Estimated by a model fitted to DFT

estimated r2SCAN+rVV10 predicts that FePt (001)/TlSe (100) (remark: this method failed a lab check: work of separation) has a W_sep of 2 J/m². estimated r2SCAN+rVV10 gives CoB (001)/YVO4 (110) (remark: this method failed a lab check: work of separation) a W_sep of 1.7 J/m². estimated r2SCAN+rVV10 predicts that Ru (10-10)/Mo3Te4 (10-11) has a W_sep of 2.2 J/m². estimated r2SCAN+rVV10 gives C2/m BaBiO3(10-1) on Fm-3m BaF2(110) a W_sep of 0.7 J/m². estimated r2SCAN+rVV10 predicts that TaNi3 (010)/SrMg2Sb2 (0001) (remark: this method failed a lab check: work of separation) has a W_sep of 2.6 J/m². estimated r2SCAN+rVV10 gives CaGe2O5 (100)/MoO3 (100) a W_sep of 0.5 J/m². estimated r2SCAN+rVV10 predicts that NiSb2 (101)/ScPdSb (100) (remark: this method failed a lab check: work of separation) has a W_sep of 1.7 J/m². estimated r2SCAN+rVV10 gives RuGa2 (111)/AlAs (110) a W_sep of 1.3 J/m². estimated r2SCAN+rVV10 predicts that BaSrTi2O6 (100) [perovskite (110)]/Cu3VSe4 (110) has a W_sep of 1 J/m². estimated r2SCAN+rVV10 predicts that Im-3m W(100) on P6/mmm TiB2(0001) has a W_sep of 6.1 J/m². estimated r2SCAN+rVV10 gives ZrAl3 (101)/V2AlC (0001) a W_sep of 3.7 J/m². estimated r2SCAN+rVV10 gives ThSe2 (101)/LaYO3 (001) a W_sep of 1.2 J/m². estimated r2SCAN+rVV10 predicts that FePt (100)/La4Ti3O12 (10-14) (remark: this method failed a lab check: work of separation) has a W_sep of 1.4 J/m². estimated r2SCAN+rVV10 predicts that Cmcm ZrGe2(001) on Fm-3m HgPo(100) has a W_sep of 1.1 J/m². estimated r2SCAN+rVV10 predicts that Pm-3m Sr3SnO(100) on P42/mmc PtS(101) (remark: this method failed a lab check: work of separation) has a W_sep of 2.2 J/m². estimated r2SCAN+rVV10 gives Ni3Sn4 (001)/CaCd2Sb2 (0001) (remark: this method failed a lab check: work of separation) a W_sep of 1 J/m². estimated r2SCAN+rVV10 predicts that wurtzite CuI (10-10)/cubic SrZrO3 (100) has a W_sep of 0.6 J/m². estimated r2SCAN+rVV10 predicts that WSi2 (110)/YRh2 (100) has a W_sep of 3.7 J/m². estimated r2SCAN+rVV10 predicts that Cs2HgO2 (110)/Bi2Te3 (0001) has a W_sep of 0.3 J/m². estimated r2SCAN+rVV10 predicts that TiRu (111)/Zr3Al3C5 (0001) has a W_sep of 3.4 J/m². estimated r2SCAN+rVV10 predicts that Li2Se (110)/Cu2CdGeTe4 (001) has a W_sep of 0.5 J/m². estimated r2SCAN+rVV10 gives Nb2GaC (10-10)/YVO4 (100) (remark: this method failed a lab check: work of separation) a W_sep of 0.8 J/m². estimated r2SCAN+rVV10 predicts that Y4C5 (110)/HfSe2 (0001) (remark: this method failed a lab check: work of separation) has a W_sep of 1.1 J/m². estimated r2SCAN+rVV10 gives ThTe (110)/AgInSe2 (101) (remark: this method failed a lab check: work of separation) a W_sep of 1.4 J/m².